Q: What does ML-r²SCAN+rVV10 with HSE06 band edges give for the monolayer antimonene/NbN(100) interface (remark: this method failed a lab check)?
A: The electron barrier is 0.5 eV.

Q: What does ML-r²SCAN+rVV10 with HSE06 band edges give for the monolayer MoS2/Cd(10-10) interface (remark: this method failed a lab check)?
A: The electron barrier is 0.4 eV.

Q: What does ML-r²SCAN+rVV10 with HSE06 band edges give for the monolayer MoSi2N4/Al(100) interface (remark: this method failed a lab check)?
A: The electron barrier is 0.6 eV.

Task: estimate the ML-r²SCAN+rVV10 with HSE06 band edges result for the monolayer Bi2Te3/Ag(111) interface (remark: this method failed a lab check).
Answer: electron barrier -0.8 eV